CoNiIr2 (space group I4/mmm) by ML-r2SCAN → spectral position of the reflectivity minimum 521 nm
NiZn$_2$VAl$_2$Hf$_2$ (space group F$\bar{4}$3m) by ML-r2SCAN → spectral position of the reflectivity minimum 486 nm
Pd5GaSc (space group P4/mmm) by ML-r2SCAN → spectral position of the reflectivity minimum 687 nm
Ca4Bi2N (space group I4/mmm) by ML-r2SCAN+rVV10 → spectral position of the reflectivity minimum 707 nm
Mn2Fe7Si3 (space group Cmcm) by ML-r2SCAN → spectral position of the reflectivity minimum 504 nm
Ir$_2$SrBP (space group I4mm) by ML-r2SCAN → spectral position of the reflectivity minimum 470 nm
Au$_2$Ru$_3$PdNi$_3$S$_{12}$ (space group Pmmn) by ML-r2SCAN → spectral position of the reflectivity minimum 513 nm
intermetallic SrLaAl$_6$Zn$_4$ (space group P6/mmm) by ML-r2SCAN → spectral position of the reflectivity minimum 534 nm
intermetallic SrY$_3$Pd$_2$Rh$_2$ (space group P2$_1$) by ML-r2SCAN → spectral position of the reflectivity minimum 450 nm
Zr$_4$Ti$_3$Ge$_9$Pd$_4$Au$_{12}$ (space group C2/m) by ML-r2SCAN → spectral position of the reflectivity minimum 526 nm
Mn$_{14}$Ge$_6$W$_7$N$_5$ (space group F$\bar{4}$3m) by ML-r2SCAN → spectral position of the reflectivity minimum 505 nm
intermetallic Ca$_3$V$_6$Ga$_{14}$Ir$_2$ (space group Immm) by ML-r2SCAN → spectral position of the reflectivity minimum 488 nm
intermetallic CaZrMo$_2$ (space group P4mm) by ML-r2SCAN → spectral position of the reflectivity minimum 468 nm
intermetallic Ir$_4$ZnPt$_3$ (space group Pmmm) by ML-r2SCAN → spectral position of the reflectivity minimum 494 nm
Nb$_2$BN (space group Cmcm) by ML-r2SCAN → spectral position of the reflectivity minimum 516 nm
magnesium germanide (Mg$_2$Ge) (space group P$\bar{6}$2m) by ML-r2SCAN → spectral position of the reflectivity minimum 444 nm
Y4ReSe3 (space group Cmmm, orthorhombic) by ML-r2SCAN → spectral position of the reflectivity minimum 531 nm
intermetallic Nb$_3$Co$_8$Pt (space group P3m1) by ML-r2SCAN → spectral position of the reflectivity minimum 513 nm
intermetallic TiNiZn (space group I4mm) by ML-r2SCAN → spectral position of the reflectivity minimum 547 nm
intermetallic MgCd$_2$ (space group P6/mmm) by ML-r2SCAN → spectral position of the reflectivity minimum 581 nm
Au$_{12}$Pd$_4$NiTi$_4$Zr (space group F$\bar{4}$3m) by ML-r2SCAN → spectral position of the reflectivity minimum 555 nm
strontium nickel gold phosphide (SrNiAuP) (space group P4/nmm) by ML-r2SCAN → spectral position of the reflectivity minimum 446 nm
intermetallic BaZn$_2$GaAl (space group I$\bar{4}$m2) by ML-r2SCAN → spectral position of the reflectivity minimum 511 nm
intermetallic Mg$_4$Zn$_3$Ga (space group P4/mmm) by ML-r2SCAN → spectral position of the reflectivity minimum 488 nm